Estimated by a model fitted to DFT

[surrogate r2SCAN+rVV10] cubic CoSi2(111)/cubic K2SiF6(111) interface (remark: this method failed a lab check: work of separation): work of separation = 0.3 J/m²